Estimated by a model fitted to DFT

| formula | theory | remark | work of separation [J/m²] |
|---|---|---|---|
| Co (0001) on an IrSi (011) substrate | ML-r²SCAN+rVV10 | this method has passed no lab check, and failed one on pairs that react | 3.52 |
| P63/mmc Ti(0001) on P42/mnm TaO2(100) | ML-r²SCAN+rVV10 | - | 4.27 |
| cubic FeSi (100) grown on cubic ZnSe₂ (100) | ML-r²SCAN+rVV10 | - | 1.91 |
| cubic SrS (100) grown on 2H-AgAlO₂ (101̄0) | ML-r²SCAN+rVV10 | - | 0.56 |